Rough figures, taken from calculations and perturbed at random

## monoclinic HfO2, complex of a single Cu interstitial and substitutional Ca on the Hf site at nearest-neighbour separation
approximate HSE06 results
binding energy (positive if they attract) (Ca_Hf(-2) + Cu_i(+1) → Ca_Hf–Cu_i(-1)): 0.8 eV

## germanium, vacancy left by a missing Ge atom next to the H_i defect
approximate HSE06 results
neutral complex dissociation energy: 2.4 eV

## wurtzite GaN, substitutional Cd on the Ga site next to In at a site normally held by Ga
approximate HSE06 results
fixed-charge binding energy (q = 0): 0.24 eV

## bixbyite In2O3 (space group Ia-3), substitutional N on the O sublattice next to Si in place of one In atom
approximate HSE06 results
neutral-state association energy: 1.37 eV

## alpha-Al2O3 (space group R-3c), Cl on the O site paired with a V_Al vacancy
approximate HSE06 results
remark: Cl_O–v_Al can rearrange into a lower defect; v_Al can rearrange into a lower defect
neutral complex dissociation energy: 9.45 eV

## rhombohedral LaAlO3, Ca_La-Sr_La complex
approximate HSE06 results
binding energy (positive if they attract) (Ca_La(+1) + Sr_La(0) → Ca_La–Sr_La(+1)): 0.2 eV

## diamond cubic Si (space group Fd-3m), tin substituting for silicon beside selenium replacing a silicon atom
approximate HSE06 results
equilibrium binding energy at the conduction band's bottom: 0.18 eV

## HfZrO4 (space group Pc), nearest-neighbor pair of substitutional Ti on the Hf sublattice and a Ga_Hf substitution, an ordered alloy
approximate HSE06 results
binding energy, neutral complex from neutral partners: 0.82 eV

## tetragonal GeO2, Al_Ge-V_O pair
approximate HSE06 results
binding energy evaluated at mid-gap: 0.67 eV

## A-type La2O3, F on O's site next to a vacancy of O
approximate HSE06 results
remark: a level of v_O(-1) may be missing
binding energy (positive if they attract) (F_O(-1) + v_O(-1) → F_O–v_O(-2)): 0.27 eV

## InGaZnO4 (space group P2/m), V_Ga-V_O complex, an ordered alloy
approximate HSE06 results
remark: v_Ga can rearrange into a lower defect
binding energy (attraction positive) for v_Ga(-3) + v_O(+2) → v_Ga–v_O(-1): 3.17 eV

## 2H-WS2, Nb on the W site beside substitutional N on the S sublattice
approximate HSE06 results
pair binding energy for a Fermi level at the conduction band's bottom: -0.63 eV